Properties predicted by machine learning for possibly hypothetical materials:

B14H14Sn in P-1, triclinic was studied in ML-r²SCAN+rVV10, where its conduction-band effective mass equals 2.9 m₀.
Ba2ScUO6 in C2/m was studied in ML-r²SCAN+U, where its conduction-band effective mass equals 1.99 m₀.
Within ML-r²SCAN+U, Ba3Ge2MoO9 in C2/m is found to have a conduction-band effective mass of 2.44 m₀.
Within ML-r²SCAN+U, CoMoLa2O6 in R-3, rhombohedral is found to have a conduction-band effective mass of 2.58 m₀.
C14H18F2N6O6 in P-1, triclinic was studied in ML-r²SCAN+rVV10, where its conduction-band effective mass equals 6.9 m₀.
ScLaO2S in P4mm, tetragonal was studied in ML-DFT (r2SCAN), where its conduction-band effective mass equals 0.99 m₀.
Sc9CdIn2As3Se22 in R3m was studied in ML-r²SCAN+rVV10, where its conduction-band effective mass equals 0.45 m₀.
Ca2LuTaSe6 in P21/c was studied in ML-DFT (r2SCAN), where its conduction-band effective mass equals 0.62 m₀.
baryte (BaSO4) was studied in ML-r²SCAN+rVV10, where its conduction-band effective mass equals 0.52 m₀.
Within ML-DFT (r2SCAN), SbCuPtS3 in P2_12_12_1, orthorhombic is found to have a conduction-band effective mass of 0.61 m₀.
Within ML-r²SCAN+rVV10, Cs3In2Br6Cl3 in P-3m1 is found to have a conduction-band effective mass of 0.41 m₀.
CdCaS2 in P-4m2, tetragonal was studied in ML-r²SCAN+rVV10, without spin-orbit coupling, over all directions, where its conduction-band effective mass equals 0.30 m₀.
Yb2Nb3NiAgO12 in P-1 was studied in ML-DFT (r2SCAN), where its conduction-band effective mass equals 45 m₀.
TiCuBaSe3 in Cmcm, orthorhombic was studied in ML-r²SCAN+rVV10, where its conduction-band effective mass equals 1.27 m₀.
KNa2SbF6 in R3 was studied in ML-DFT (r2SCAN), where its conduction-band effective mass equals 2.03 m₀.
TiSc2BaN4 in Cmcm, orthorhombic was studied in ML-DFT (r2SCAN), where its conduction-band effective mass equals 0.57 m₀.
Within ML-DFT (r2SCAN), TbK3Ge2Se7 in P6_3/mcm, hexagonal is found to have a conduction-band effective mass of 0.59 m₀.
Within ML-r²SCAN+rVV10, Ga2Te2ClBr in Cm is found to have a conduction-band effective mass of 0.37 m₀.
PtHg3Ag5Br9F6 in R-3, rhombohedral was studied in ML-r²SCAN+rVV10, where its conduction-band effective mass equals 0.53 m₀.
Y3LaBaO7 in P2_1, monoclinic was studied in ML-DFT (r2SCAN), where its conduction-band effective mass equals 1.13 m₀.
Be2La3P4N11 in P4bm, tetragonal was studied in ML-DFT (r2SCAN), where its conduction-band effective mass equals 1.28 m₀.
V3MnBa3Si3O16 in P4bm, tetragonal was studied in ML-r²SCAN+U, where its conduction-band effective mass equals 22.6 m₀.
PtMnCl6 in C2, monoclinic was studied in ML-r²SCAN+U+rVV10, where its conduction-band effective mass equals 2.8 m₀.
Within ML-r²SCAN+rVV10, GaTeSe2 in Pm, monoclinic is found to have a conduction-band effective mass of 0.36 m₀.